Estimated by a model fitted to DFT

ML-predicted r2SCAN+rVV10 gives NdCd(111) [Pm-3m]/AgScSe2(10-12) [P-3m1] (remark: this method failed a lab check: work of separation) an interface separation energy of 1.65 J/m2.
ML-predicted r2SCAN+rVV10 predicts that C2/m Sr2Ru3O10(10-1) on I-42d CuAlSe2(110) (remark: this method failed a lab check: work of separation) has an interface separation energy of 1.46 J/m2.
ML-predicted r2SCAN+rVV10 gives SmRh(110) [Pm-3m]/CdSe(11-20) [P63mc] (remark: this method failed a lab check: work of separation) an interface separation energy of 1.48 J/m2.
ML-predicted r2SCAN+rVV10 gives CoSi2(111) [Fm-3m]/PdCoO2(01-12) [R-3m] an interface separation energy of 2.37 J/m2.
ML-predicted r2SCAN+rVV10 gives a film of K(110) on BaF2(110) (fluorite type) (remark: this method failed a lab check: a work of adhesion's change between two substrates) a work of interfacial separation per unit area of 0.4 J/m2.
ML-predicted r2SCAN+rVV10 gives Pb(111) on Pd2Si(0001) (Fe2P structure) (remark: this method has passed no lab check, and failed one on pairs that react) a work of interfacial separation per unit area of 1.75 J/m2.
ML-predicted r2SCAN+rVV10 predicts that K2Se(111) [Fm-3m]/InSe(0001) [R3m] has an interface separation energy of 0.2 J/m2.
ML-predicted r2SCAN+rVV10 predicts that PtCoO2(01-12) [R-3m]/FePt(001) [P4/mmm] has an interface separation energy of 3.57 J/m2.
ML-predicted r2SCAN+rVV10 gives Sc2C(10-10) [P-3m1]/GaSb(111)A [F-43m] (remark: this method failed a lab check: work of separation) an interface separation energy of 2.11 J/m2.
ML-predicted r2SCAN+rVV10 gives Zr(10-11) [P63/mmc]/Pt3Si(11-1) [C2/m] an interface separation energy of 4.94 J/m2.
ML-predicted r2SCAN+rVV10 gives Pm-3m ThRh3(100) on Pm-3m ScRh3(100) an interface separation energy of 5.52 J/m2.
ML-predicted r2SCAN+rVV10 predicts that a film of Pt(001) on NiSi2(110) (fluorite type) (remark: this method has passed no lab check, and failed one on pairs that react) has a work of interfacial separation per unit area of 4.43 J/m2.
ML-predicted r2SCAN+rVV10 predicts that ZrO2(111) [Fm-3m]/GaGeTe(0001) [R-3m] has an interface separation energy of 0.27 J/m2.
ML-predicted r2SCAN+rVV10 predicts that Ge(111) [Fd-3m]/La3TaO7(110) [Cmcm] has an interface separation energy of 1.57 J/m2.
ML-predicted r2SCAN+rVV10 gives Fd-3m LaMg2(111) on I4/mmm Ca4P2O(001) (remark: this method failed a lab check: work of separation) an interface separation energy of 0.88 J/m2.
ML-predicted r2SCAN+rVV10 gives Co2FeAl(110) [Fm-3m]/NbSe3(001) [P21/m] an interface separation energy of 1.87 J/m2.
ML-predicted r2SCAN+rVV10 gives InTe(111) [Fm-3m]/Ba2Bi2O5(10-1) [P21/c] (remark: this method failed a lab check: work of separation) an interface separation energy of 0.37 J/m2.
ML-predicted r2SCAN+rVV10 predicts that ZnS(111)A [F-43m]/HfSe2(0001) [P-3m1] has an interface separation energy of 0.28 J/m2.
ML-predicted r2SCAN+rVV10 predicts that Pm-3m LaAlO3(110) on Pnma CaTiO3(100) has an interface separation energy of 3.34 J/m2.
ML-predicted r2SCAN+rVV10 gives a film of Al(001) on TiC(110) (rock salt type) (remark: this method has passed no lab check, and failed one on pairs that react) a work of interfacial separation per unit area of 3.73 J/m2.
ML-predicted r2SCAN+rVV10 gives Fm-3m Ni(100) on I4/mmm Ba4Sb2O(001) (remark: this method failed a lab check: work of separation) an interface separation energy of 1.65 J/m2.
ML-predicted r2SCAN+rVV10 gives Fm-3m Co(100) on Fm-3m Au(100) an interface separation energy of 3.36 J/m2.
ML-predicted r2SCAN+rVV10 gives YCu5(10-10) [P6/mmm]/PdCoO2(01-12) [R-3m] an interface separation energy of 2.95 J/m2.
ML-predicted r2SCAN+rVV10 predicts that Pnnm CuSe2(010) on Fd-3m ZrMo2(110) has an interface separation energy of 3.89 J/m2.
ML-predicted r2SCAN+rVV10 predicts that Ag2BaGeS4(110) [I-42m]/Li2CeP2(0001) [P-3m1] has an interface separation energy of 0.82 J/m2.
ML-predicted r2SCAN+rVV10 gives Ni(111) on N-ended Ta2N(0001) (ε-Fe2N structure) (remark: this method has passed no lab check, and failed one on pairs that react) a work of interfacial separation per unit area of 3.09 J/m2.
ML-predicted r2SCAN+rVV10 gives AuZn(100) [Pm-3m]/HfO2(001) [Pbca] (remark: this method failed a lab check: work of separation) an interface separation energy of 1.31 J/m2.
ML-predicted r2SCAN+rVV10 gives SmRh(100) [Pm-3m]/Mo5Ge3(100) [I4/mcm] an interface separation energy of 3.68 J/m2.
ML-predicted r2SCAN+rVV10 predicts that R3m MoS2(0001) on R-3m KHoS2(0001) has an interface separation energy of 0.24 J/m2.
ML-predicted r2SCAN+rVV10 gives Ga(010) on Sr-ended SrZrO3(101) (orthorhombic perovskite structure) (remark: this method failed a lab check: a work of adhesion's change between two substrates) a work of interfacial separation per unit area of 0.86 J/m2.
ML-predicted r2SCAN+rVV10 gives Ta(111) [Im-3m]/TaP(001) [I41md] an interface separation energy of 4.98 J/m2.
ML-predicted r2SCAN+rVV10 predicts that a film of Zn(0001) on RuB2(110) (ruthenium diboride type) (remark: this method has passed no lab check, and failed one on pairs that react) has a work of interfacial separation per unit area of 1.94 J/m2.